Machine-learning estimates.

1. Y6VCrIn3GeC4 in P-3m1: ML-r2SCAN, quasi-harmonic to first order mean linear thermal expansion coefficient at 300 K from r2SCAN 10.3 ppm/°C
2. AcAu3In3 in Pmmn: ML-PBEsol + SOC resistivity ρ at 300 K 32.2 uOhm cm
3. Na4OI2(001) contacted by Ag(100): ML-r2SCAN+rVV10 with HSE06 band edges (remark: this method failed a lab check) electron barrier height 1.48 eV
4. BaGa8O16 in C2/c: ML-r2SCAN+U shear modulus 60 GPa
5. C2H10Hg2F10N2 in C2/c, Va_N^×, at the N-rich extreme: ML-r2SCAN+rVV10 defect formation energy 2.28 eV
6. Ga–Sb–Te–Se glass (10 at.% Ga, 33 at.% Sb, 21 at.% Te and 36 at.% Se): an ML model of a learned potential density ρ 5.41 g/cm3
7. a-Mg0.8Ga0.2O1.1 on 4H-SiC: ML-r2SCAN with hybrid band edges (remark: a learned potential made the glass; this method failed a lab check) CBO (Mg0.8Ga0.2O1.1 relative to 4H-SiC) -0.40 eV
8. K2MgF4 in I4/mmm: ML-r²SCAN mh 7.4 m0